Machine-learning estimates, not calculations

Cu2O (space group Pn-3m), Cl on O's site next to interstitial Be | surrogate HSE06 (remark: shallow levels aren't counted) | (+/0) defect level above the top of the valence band 1.41 eV
BN (space group F-43m), C on N's site next to interstitial Cu | surrogate HSE06 (remark: shallow levels aren't counted) | (+/0) defect level above the top of the valence band 2.13 eV
HfZrO₄ (space group Pc), complex formed by titanium incorporated on the hafnium sublattice and indium incorporated on the hafnium sublattice (Ti_Hf–In_Hf), ordered alloy phase | estimated HSE06 (remark: shallow levels aren't counted) | (2-/3-) defect level above the top of the valence band 5.23 eV
MgO (space group Fm-3m), F on O's site next to Fe on Mg's site | surrogate HSE06 (remark: shallow levels aren't counted) | (3+/2+) defect level above the top of the valence band 0.05 eV
wurtzite ZnO (space group P6₃mc), complex formed by a vacancy on the zinc sublattice and beryllium incorporated on the zinc sublattice (V_Zn–Be_Zn) | ML-HSE06 (remark: shallow levels aren't counted) | (+/0) defect level above the top of the valence band 0.35 eV
rutile SnO₂, complex formed by interstitial chlorine and scandium incorporated on the tin sublattice (Clᵢ–Sc_Sn) | ML-HSE06 (remark: shallow levels aren't counted) | (+/0) defect level above the top of the valence band 0.88 eV
anatase TiO₂ (space group I4₁/amd), complex formed by interstitial carbon and calcium incorporated on the titanium sublattice (Cᵢ–Ca_Ti) | ML-predicted HSE06 (remark: shallow levels aren't counted) | (-/2-) defect level above the top of the valence band 3.62 eV
diamond cubic Si (space group Fd-3m), interstitial C next to interstitial vanadium (V, which isn't a vacancy) | surrogate HSE06 (remark: shallow levels aren't counted) | (+/0) defect level above the top of the valence band 0.77 eV
zinc-blende AlAs (space group F4̄3m), complex formed by gallium incorporated on the aluminum sublattice and fluorine incorporated on the arsenic sublattice (Ga_Al–F_As) | ML-HSE06 (remark: shallow levels aren't counted) | (2+/0) defect level above the top of the valence band 0.86 eV
2H-MoS₂, complex formed by interstitial lithium and interstitial hydrogen (Liᵢ–Hᵢ) | ML-predicted HSE06 (remark: shallow levels aren't counted) | (2+/0) defect level above the top of the valence band 0.44 eV
monoclinic ZrO₂, complex formed by interstitial fluorine and molybdenum incorporated on the zirconium sublattice (Fᵢ–Mo_Zr) | ML-predicted HSE06 (remark: shallow levels aren't counted) | (+/0) defect level above the top of the valence band 2.91 eV
cubic BAs (space group F4̄3m), complex formed by a vacancy on the boron sublattice and iron incorporated on the boron sublattice (V_B–Fe_B) | estimated HSE06 (remark: shallow levels aren't counted) | (-/2-) defect level above the top of the valence band 1.06 eV